Estimated by a model fitted to DFT

When a Li-on-Hf substitution next to interstitial Li in monoclinic hafnium oxide (space group P2₁/c) is calculated with surrogate DFT-HSE06, the binding energy (positive if they attract) (Li_Hf(-3) + Li_i(+1) → Li_Hf–Li_i(-2)) is 1.87 eV.